Surrogate-model predictions

- alpha-quartz GeO2 (P3121), complex of Si substituting for O and an extra, interstitial Fe atom: ML-HSE06 binding energy (positive if they attract) (between neutral defects) 2.08 eV
- theta-Al2O3, one I atom in place of a host O atom adjacent to Al occupying one O site: surrogate HSE06 binding energy for E_F pinned at mid-gap 0.74 eV
- c-In2O3, C substituting for In adjacent to the C interstitial: estimated HSE06 binding energy (positive if they attract) (C_In(+1) + C_i(+2) → C_In–C_i(+3)) 2.66 eV
- polar orthorhombic HfO2, Ti at a site normally held by Hf paired with one Ta atom in place of a host Hf atom at nearest-neighbour distance: estimated HSE06 fixed-charge binding energy for Ta_Hf(-3) + Ti_Hf(-2) → Ta_Hf–Ti_Hf(-5) -0.55 eV
- zinc-blende BAs, one Na atom in an interstitial position and the Si_B substitutional defect on neighbouring sites: ML-predicted HSE06 binding energy at E_F = the conduction band's bottom 0.05 eV
- 4H-SiC, N substituting for C directly beside Co occupying one C site: surrogate HSE06 binding energy (positive if they attract) (between neutral defects) 2.07 eV
- α-quartz SiO2, Ga on O's site next to Sn on Si's site: ML-predicted HSE06 binding energy (positive if they attract) (between neutral defects) 1.43 eV
- monoclinic ZrO2, Se substituting for O as a nearest neighbour of F substituting for O: ML-HSE06 energy released by the reaction F_O(0) + Se_O(-1) → F_O–Se_O(-1) 0.44 eV
- crystalline InGaZnO4, with Ga and Zn ordered in rows, F on the O sublattice and W at a site normally held by Zn on neighbouring sites: estimated HSE06 binding energy of the neutral pair -0.13 eV
- wurtzite ZnO, extra, interstitial N atom beside Ca on the Zn site: ML-predicted HSE06 defect-pair binding energy for Ca_Zn(0) + N_i(+2) → Ca_Zn–N_i(+2) 0.28 eV
- anatase TiO2 (I41/amd), nearest-neighbour pair of a single Nb atom replacing Ti and Zr on the Ti sublattice: ML-predicted HSE06 binding energy for Nb_Ti(+1) + Zr_Ti(0) → Nb_Ti–Zr_Ti(+1) -0.04 eV
- wurtzite GaN, nearest-neighbor pair of a Mn atom occupying a Ga site and La on the Ga site: ML-predicted HSE06 binding energy for La_Ga(0) + Mn_Ga(+1) → La_Ga–Mn_Ga(+1) 0.41 eV